Surrogate-model predictions

We ran ML-estimated r2SCAN on Cr migration by the interstitial mechanism in SiGe (F-43m) (ordered zinc-blende, charge +2) and found that its migration energy is 0.79 eV. We ran ML-r2SCAN on interstitial Mo with charge +2 in BAs (F-43m) (zinc-blende) and found that its diffusion barrier is 2.38 eV. When the +3 state of Br on N moving with a neighbouring V_N in BN (F-43m) (zinc-blende) is calculated with ML-predicted HSE06, the migration enthalpy is 7.07 eV. When the Zn_Zr–V_Zr complex [-6] in tetragonal ZrO2 is calculated with surrogate HSE06, the rate-limiting migration barrier is 2.43 eV. When the +2 state of S atom at an interstitial site in WSe2 (P63/mmc) (bulk 2H) is calculated with ML-predicted r2SCAN, the migration barrier is 1.36 eV. We ran estimated r2SCAN on migration of interstitial Ti in SiC (F-43m) (3C, charge 0) and found that its migration barrier is 2.27 eV. We ran surrogate r2SCAN on Sb interstitial [-1] in zircon, ZrSiO4 and found that its migration energy is 0.5 eV. When Au in interstitial configuration, q = +3 in zinc-blende CdTe is calculated with surrogate HSE06, the diffusion barrier is 0.91 eV. We ran ML-HSE06 on the -1 state of interstitial Ga in Y2O3 (Ia-3) (bixbyite) and found that its migration barrier is 1.09 eV. When the Se_Ge–V_Ge complex in charge state -2 in germanium is calculated with ML-estimated r2SCAN, the diffusion barrier is 1.36 eV. When Ta on interstitial sites in charge state +5 in litharge-type SnO is calculated with ML-r2SCAN, the migration barrier is 1.45 eV. When Hf(i) in charge state +2 in AlN (P63mc) (wurtzite) is calculated with ML-predicted r2SCAN, the migration barrier is 2.04 eV.